Estimated by a model fitted to DFT

wurtzite AlN, Br occupying one N site directly beside the Be interstitial by ML-HSE06 -> Fermi-level-dependent binding energy at mid-gap -1.51 eV
HfZrO4 (space group Pc), sulfur at an oxygen site paired with tantalum on the hafnium site, an ordered alloy by surrogate HSE06 -> charge-conserving binding energy for S_O(0) + Ta_Hf(-1) → S_O–Ta_Hf(-1) 0.76 eV
CuAu-I ordered InGaAs2 (space group P-4m2), Cl on the As sublattice adjacent to a single Si atom replacing Ga, an ordered alloy by surrogate HSE06 -> binding energy (positive if they attract) (Cl_As(+2) + Si_Ga(+1) → Cl_As–Si_Ga(+3)) -0.77 eV
wurtzite ZnO (space group P63mc), Ga on Zn's site next to interstitial Li by estimated HSE06 -> binding energy evaluated at the valence band's top -0.56 eV
diamond (C), Ge in place of one C atom paired with a Fe interstitial by ML-predicted HSE06 (remark: shallow levels aren't counted) -> E_C − ε(+1/0) 1.82 eV
4H-SiC (space group P63mc), Zn substituting for C directly beside Be substituting for Si by surrogate HSE06 -> binding energy of the pair in charge state -2 1.4 eV
germanium, first-neighbour pair formed by an interstitial Cu atom and a single Te atom replacing Ge by surrogate HSE06 -> binding energy (attraction positive) for Te_Ge(+2) + Cu_i(+1) + 2 e⁻ → Te_Ge–Cu_i(+1) 0.01 eV
beta-Si3N4, interstitial Be beside Al replacing a Si atom by ML-predicted HSE06 -> binding energy in the neutral charge state 3.23 eV
zircon, ZrSiO4, P on Zr's site next to interstitial C by ML-estimated HSE06 -> binding energy of the complex formed via P_Zr(-1) + C_i(-2) → P_Zr–C_i(-3) 2.19 eV
zinc-blende AlAs, Ar(i) [0] by surrogate HSE06 -> energy barrier for diffusion (excluding formation) 1.1 eV
monoclinic HfO2, Lu atom occupying a Hf site next to Mn replacing a Hf atom by surrogate HSE06 -> binding energy, neutral complex from neutral partners 0.99 eV
silicon, Ni at an interstitial site with Au on the Si sublattice as its nearest neighbour by estimated HSE06 -> binding energy in the neutral charge state 0.64 eV
α-Al2O3, +2 state of Sn_i by estimated r2SCAN -> kinetic barrier to long-range diffusion 2.63 eV
rutile TiO2 (space group P42/mnm), substitutional Te on the O site next to an interstitial Cl atom by ML-predicted HSE06 (remark: shallow levels aren't counted) -> +7/+5 level relative to the VBM 0.71 eV
SiGe, ordered as zinc blende (the real alloy is random), Fe_int^+2 by estimated r2SCAN -> kinetic barrier to long-range diffusion 0.73 eV
ZB InP, Cu on In's site next to Ga on In's site by surrogate HSE06 -> binding energy associated with Cu_In(-2) + Ga_In(0) → Cu_In–Ga_In(-2) -0.04 eV
orthorhombic Si2N2O, P atom occupying an O site next to Zn in place of one Si atom by ML-estimated HSE06 (remark: shallow levels aren't counted) -> E(-2/-3) − E_VBM 4.28 eV
α-quartz SiO2, interstitial nitrogen beside a fluorine atom occupying an oxygen site by ML-predicted HSE06 -> binding energy (positive if they attract) (F_O(+1) + N_i(+1) → F_O–N_i(+2)) -0.92 eV
β-Ga2O3, Al atom occupying a Ga site next to a F atom at an interstitial site by surrogate HSE06 -> reaction energy gain for Al_Ga(0) + F_i(+1) → Al_Ga–F_i(+1) 0.13 eV
zinc-blende ZnS (space group F-43m), single Mg atom replacing Zn and one Sr atom in place of a host Zn atom on neighbouring sites by ML-predicted HSE06 -> charge-neutral pair binding energy 0.02 eV
LiTaO3 (space group R3c), interstitial sulfur diffusion, rhombohedral, charge -2 by ML-predicted HSE06 -> long-range migration barrier 1.21 eV
bulk 2H-MoS2, oxygen at a sulfur site next to a Se_S substitution by surrogate HSE06 -> binding energy in the neutral charge state 0.01 eV
hexagonal La2O3, complex of substitutional C on the La site and Nb on the La sublattice at nearest-neighbour separation by ML-estimated HSE06 -> binding energy associated with C_La(+3) + Nb_La(+2) → C_La–Nb_La(+5) 0.29 eV
Y3Al5O12 (space group Ia-3d), interstitially diffusing Zr in charge state +2, garnet by ML-HSE06 -> hopping barrier for long-range diffusion 1.28 eV